{"formula": "monoclinic Cs3AcF6", "sg": "#14", "xc": "ML-r2SCAN meta-GGA", "remark": "without LO-TO splitting", "highest phonon wavenumber at q = 0 (without LO–TO splitting) [cm-1]": 399}
{"formula": "cubic Cs2RbInF6", "sg": "#225", "xc": "ML-r2SCAN meta-GGA", "hole effective mass [m₀]": 7}
{"formula": "monoclinic Ba2PtAu6Bi", "sg": "#12", "xc": "ML-r2SCAN meta-GGA", "shear modulus G [GPa]": 16}
{"formula": "hexagonal Co3Ir", "sg": "#187", "case": "one iridium and one cobalt atom with their lattice sites swapped, charge: 0", "xc": "ML-r2SCAN meta-GGA", "site-exchange energy for two neighboring atoms [eV]": -0.1}
{"formula": "Fe47Co36Nb17 metallic glass (at.%)", "xc": "ML-r2SCAN meta-GGA", "remark": "a learned potential made the glass", "energy of formation [eV per atom]": 0.1}
{"formula": "orthorhombic Na2MoPuO6", "sg": "#59", "xc": "ML-r2SCAN meta-GGA", "ΔHf [eV per atom]": -2.5}
{"formula": "trigonal EuMg2Sb2", "sg": "#164", "xc": "ML-r²SCAN+rVV10", "bulk modulus K [GPa]": 44}
{"formula": "CdBi2Pb2S8", "sg": "P21", "xc": "ML-HSE06 hybrid DFT", "estimated E_gap [eV]": 1.5}